Properties predicted by machine learning for known or invented materials:

Calculations on monoclinic C12 Ca1 F12 N2 O8 (No. 14) with ML-r2SCAN+rVV10 yield an estimated hydrostatic deformation potential of the lowest direct gap (dE/d ln V) of 0.33 eV.
With ML-r2SCAN+rVV10, we obtain for monoclinic Ag1 F7 Ru1 (No. 14) an estimated hydrostatic deformation potential of the lowest direct gap (dE/d ln V) of 0.09 eV.
With ML-r2SCAN+rVV10, we obtain for monoclinic Ag2 Hf1 Se3 (No. 11) an estimated hydrostatic deformation potential of the lowest direct gap (dE/d ln V) of 1.47 eV.
Calculations on LiNiTiO4 (C2/c) with ML-r2SCAN+rVV10 yield an estimated hydrostatic deformation potential of the lowest direct gap (dE/d ln V) of 0.28 eV.
Calculations on Rb2NiF4 (P21/c) with ML-r2SCAN yield an estimated hydrostatic deformation potential of the lowest direct gap (dE/d ln V) of -0.25 eV.
With ML-r2SCAN, we obtain for tetragonal B1 O6 Ta1 Ti1 (No. 102) an estimated hydrostatic deformation potential of the lowest direct gap (dE/d ln V) of -2.04 eV.
With ML-r2SCAN, we obtain for Sr3Ga3N5 (P-1) an estimated hydrostatic deformation potential of the lowest direct gap (dE/d ln V) of -4.88 eV.
Calculations on orthorhombic calcium stannate (No. 74) with ML-r2SCAN yield an estimated hydrostatic deformation potential of the lowest direct gap (dE/d ln V) of -10.57 eV.
With ML-r2SCAN+rVV10, we obtain for hexagonal Ba1 Sb1 (No. 189) an estimated hydrostatic deformation potential of the lowest direct gap (dE/d ln V) of -0.30 eV.
With ML-r2SCAN, we obtain for Nd2AgBiS5 (Pnma) (remark: 4f levels left out) an estimated hydrostatic deformation potential of the lowest direct gap (dE/d ln V) of 1.50 eV.
Calculations on NaSrTaO4 (P61) with ML-r2SCAN yield an estimated hydrostatic deformation potential of the lowest direct gap (dE/d ln V) of -2.73 eV.
With ML-r2SCAN, we obtain for K2Li(NH2)3 (P42/m) an estimated hydrostatic deformation potential of the lowest direct gap (dE/d ln V) of -3.53 eV.
Calculations on monoclinic As1 Ba3 O9 Zr2 (No. 12) with ML-r2SCAN+U yield an estimated hydrostatic deformation potential of the lowest direct gap (dE/d ln V) of 1.00 eV.
Calculations on trigonal ordered Na1.5Li0.5Se3O10 (No. 147) with ML-r2SCAN yield an estimated hydrostatic deformation potential of the lowest direct gap (dE/d ln V) of -0.48 eV.
With ML-r2SCAN, we obtain for orthorhombic B2 Ga1 N7 Sr6 (No. 18) an estimated hydrostatic deformation potential of the lowest direct gap (dE/d ln V) of -3.22 eV.
With ML-r2SCAN+U, we obtain for cubic Ca1 N1 O5 Sc1 (No. 217) an estimated hydrostatic deformation potential of the lowest direct gap (dE/d ln V) of 3.30 eV.